Within ML-r2SCAN with HSE06 band edges, a vacant Ga site in GaP [F-43m, cubic] (remark: further charges may be stable) is found to have a (0/-1) thermodynamic transition level above the valence band edge of 0.65 eV.
A vacant Tl site in CsTlF4 [Pbcm, orthorhombic] was studied in ML-r2SCAN with HSE06 band edges (remark: further charges may be stable), where its (0/-1) thermodynamic transition level above the valence band edge equals 2.33 eV.